Predictions of a model fitted to DFT for materials that may not exist (not first-principles results)

Q: What does ML-r²SCAN give for SiYNaSe$_2$S (Cmcm) (300 K)?
A: The lattice thermal conductivity along [001] is 1.11 W/(m·K).

Task: estimate the ML-r²SCAN result for Nb6NiRh (I4/mmm).
Answer: LSPR quality factor −ε′/ε″ (λ = 633 nm) 0.38

Q: What does ML-r2SCAN+rVV10 give for CdAg$_2$GeTeS$_3$ (Cm) (300 K)?
A: The median mean free path (MFP) of heat-conducting phonons is 8.9 nm.

Q: What does ML-r2SCAN+rVV10 give for a neutral vacant selenium site (Va$_{\mathrm{Se}}$) in In$_2$GeSe$_2$ (P$\bar{3}$m1)?
A: The ΔM$_{tot}$ per vacancy is 0.000 μB.